Estimates, from a fitted model

# ML-estimated linear expansion coefficient [10⁻⁶/K]; ML-estimated Debye temperature Θ_D [K]; ML-estimated enthalpy of formation [eV/atom]; ML-estimated bulk modulus [GPa]; ML-estimated thermal conductivity k [W/(m K)]
Gd2Bi 14, 181, -0.84, 54, 5.3
Ba4ErB3O10 11, 336, -3.22, 77, 1.57
copper carbide Cu2C (Fm-3m) 13, 408, 0.50, 150, 32.2
Ti5.024Si2.52Ag0.0091Al0.4469 10, 558, -0.73, 140, 9.5
CeNiIn5 intermetallic 17, 227, -0.40, 74, 32.7
In6PbSe10 (P3221) 13, 171, -0.61, 30, 0.74
cerium(IV) germanate 5.9, 438, -2.84, 170, 8.0
Ti2N2O 7.2, 628, -2.05, 200, 7.7
aluminum tin oxide Al2SnO5 7.2, 647, -2.87, 180, 7.7
Sr0.8Ca0.2CO3 22, 417, -2.53, 64, 1.12
Cr0.88Ru0.12 intermetallic 9, 537, 0.06, 200, 15.0
Hf6Si2S 9, 294, -0.93, 140, 13.3
CuCoSiO4 9, 504, -1.97, 130, 3.73
LiMn0.85Te0.15BO3 12, 516, -2.40, 90, 2.72
Ti3Si0.39Ge0.61C2 9, 729, -0.90, 170, 32.1
LaN0.6956Sb0.2444 (Fm-3m) 10, 272, -1.49, 90, 2.06
SmBe1.04Fe11.96 intermetallic 11, 404, -0.03, 130, 14.4
Co4SiC4 9, 589, 0.03, 220, 10.1
TmPS4 (I4_1/amd) 11, 271, -1.18, 50, 2.59
Na0.94Ge0.57Ni0.43Te2 24, 162, -0.50, 24, 0.71
Cu2Ga0.01Ge0.99Te3 10, 214, -0.15, 50, 2.45
BaBi2Sb2Te7 17, 160, -0.43, 37, 0.67
Ti3Si0.8Ge0.2C2 9, 765, -0.90, 180, 35.4
AgFe(WS4)2 11, 235, -0.51, 50, 2.21